Estimates, from a fitted model

For each compound: ML-estimated bulk modulus [GPa]; ML-estimated volume per atom [Å³]; ML-estimated Debye temperature Θ_D [K]
Al3Sc0.44Ti0.56 | 94 16.55 630
R-3c Sc1.8Ga0.2O3 | 187 11.53 660
F-43m Zn0.71Fe0.29Se | 58 22.7 250
TaAl0.99Ga0.01O4 | 208 11.08 570
Cd2Sc2EuP4 | 71 21.4 300
MgAs | 54 21.7 320
Immm Sm3Ge4Pd4 | 111 19.21 280
Al0.65Fe1.35O3 | 201 10.06 660
RuO2Br | 50 16.17 250
LiCe2Cu2Sn3 | 65 22.4 240
Hf0.08Ca0.92Fe2As2 | 66 17.17 250
MgGeAs2 | 63 24.3 300
ReCu22 | 153 11.98 330
YbAs3O9 | 67 13.52 370
Ti2SiSn | 119 17.47 420
P7O8 | 14.1 15.83 310
Ge3Bi4Se12 | 35.7 26.9 180
Zn7H8N2O16 | 48.6 10.30 340
MgN6 | 32.8 13.28 390
I4/mcm Hf1.34Nb0.66Si | 159 17.68 370
GaHoTb | 60 26.0 230
Nb12HoTe3O16 | 144 14.28 390
V4.95P0.05Si3 | 194 13.20 640
F7HfK3 | 31.7 16.67 280
K4B9S9 | 22.8 20.4 300
Cu2FeSr2Se2O2 | 69 16.85 250
P-6m2 MoFeC1.92N0.08 | 290 9.62 640
PbSr3N | 45.5 28.7 230
FeEu2H6 | 50.1 11.12 360
Cu2Fe5Sr3O10 | 113 12.91 400
Fm-3m Eu0.8Fe0.2S | 55 24.5 260
Mo3Sb4.7Te2.3 | 105 22.8 280